Surrogate-model predictions for possibly hypothetical materials.

We ran ML-r2SCAN+rVV10 with HSE06 band edges on RuAl(110)/Cu3NbSe4(100) (remark: this method failed a lab check) and found that its n-type Schottky barrier is 0.88 eV. We ran ML-r2SCAN+rVV10 with HSE06 band edges on FeCo(110)/TlAlF4(001) (remark: this method failed a lab check) and found that its n-type Schottky barrier is 2.31 eV.